Surrogate-model predictions for known or invented materials

[ML-HSE06 + SOC] InAs0.75P0.25/Al0.6875Ga0.3125Sb on GaSb(001) (remark: this method failed a lab check): electron barrier from the first layer into the second = 1.3 eV
[ML-r2SCAN meta-GGA] Y7In6Ga6Sn6 in C2: shear modulus = 37 GPa
[ML-r2SCAN meta-GGA] AcBi4RhO9 in C2: electronic permittivity = 6.1
[ML-r2SCAN meta-GGA] Ti2Cu21Te29As7 in P1, neutral Cu vacancy, Cu-rich: defect formation energy = 0.2 eV
[ML-r2SCAN meta-GGA] ErPdHg in P-62m: plasma frequency = 3.8 eV
[ML-r2SCAN meta-GGA] a-SiO2–crystalline Ru3Ta interface (remark: a learned potential made the glass): unrelaxed work of separation = 1.5 J/m²
[ML-r2SCAN+rVV10] (0001) Mg3VCl8 surface in R-3m: ionization potential = 5.6 eV
[ML-r2SCAN+rVV10 with HSE06 band edges] NbP(101) on Si2N2O(010), fit 3 (remark: this method failed a lab check): electron barrier = 4.0 eV
[ML-r2SCAN+rVV10] Re(0001)/IrSi(011) interface (remark: this method failed a lab check): work of separation = 4.2 J/m²
[ML-r2SCAN+rVV10, without spin-orbit coupling, averaged at 300 K, over all directions] Sr2CoSbO6 in C2/m: mean hole mass = 1.6 mₑ
[ML-r2SCAN meta-GGA] CaMgGaIrO6 in C2/m: static permittivity = 17
[ML-r2SCAN meta-GGA] MnCoRhGa in F-43m: plasma frequency = 3.7 eV
[ML-r2SCAN with HSE06 band edges] TiNiGa/Si(111) Schottky junction, with As segregation (remark: this method failed a lab check): electron barrier = 0.3 eV
[ML-r2SCAN+rVV10 with HSE06 band edges] TiSb2(112) on GeSe(100) (remark: this method failed a lab check): electron barrier = 0.7 eV
[ML-r2SCAN meta-GGA] (100) Sc4GeSb3 surface in Pm-3m: surface energy = 0.6 J/m²
[ML-r2SCAN+rVV10] Ta3WSe6 in P63/mcm, (0001) surface: work function = 4.2 eV
[ML-r2SCAN+rVV10] Y2BiO2(001) on a MgB7(011) substrate (remark: this method failed a lab check): work of separation = 2.9 J/m²
[ML-HSE06 hybrid DFT] BaY4Si5O17 in P2_1/m, Zr_{Y} (remark: further charges may be stable): transition level above valence band (0/-1) = 6.5 eV
[ML-r2SCAN+U] (001) SrLa2Fe2O7 surface in P4_2/mnm: surface energy = 1.1 J/m²
[ML-r2SCAN meta-GGA] Ga2TaN4 in C2/m: energy of formation = -0.5 eV per atom
[ML-r2SCAN+rVV10] CaHgMo2O8 in P-1: hole mass = 2.6 m_e
[ML-RPBE] (110) Cu3ZnGa3 surface in P4mm: adsorption energy of H by RPBE = 0.1 eV
[ML-r2SCAN meta-GGA] Co–Nb–B metallic glass (47 at.% Co, 22 at.% Nb and 31 at.% B) (remark: a learned potential made the glass; the modulus is about 15% above a fully relaxed glass's): Young's modulus = 215 GPa
[ML-DFT (PBEsol)] (211) Nd2BC2 surface in I4/mmm: surface energy = 1.4 J/m²